Estimates from a network trained on simulations (not first-principles results).

With ML-r²SCAN, we obtain for YSc3Zn8 (space group P3m1) a volume-normalized absorption cross section of a small nanosphere in water (700–1350 nm) of 5.0 μm²/μm³.
With ML-r2SCAN+rVV10, we obtain for NiMnSb(100) deposited on NdSe(100) a contact potential difference Φ(film) − Φ(substrate) of 1.5 eV.
Calculations on CuZn2Al2 (space group Pmmn) with ML-r²SCAN yield a ρλ along the most favorable axis of 11 ×10⁻¹⁶ Ω m².
Calculations on BaTaSbO6 (space group P-31c) with ML-r²SCAN yield an energy offset of the second conduction band from the first of 0.1 eV.
With ML-HSE06, we obtain for Ni4Sb2O9 (space group P-3c1) an electronic part of the polarisability (αel) of 20 Å³ per formula unit.
Calculations on Sc8Zn3Sn2Te3 (space group P-3m1) with ML-r²SCAN yield a ratio of bulk modulus to shear modulus of 1.9.
Calculations on P4/mmm MnIr(110) on Pnnm RuAs2(010) with ML-r2SCAN+rVV10 with HSE06 band edges (remark: this method failed a lab check) yield a hole injection barrier of 1.0 eV.
Calculations on (PO2)SbF6 (space group Cmmm) with ML-r2SCAN+rVV10 yield a mh* along c of 6 mₑ.